# Learned estimates of DFT results

In₀.₂₅Ga₀.₇₅Sb–In₀.₆₂₅Ga₀.₃₇₅P heterointerface (substrate: GaAs(001))
functional: ML-HSE06+SOC
remark: this method failed a lab check
electron barrier from the first layer into the second: 0.06 eV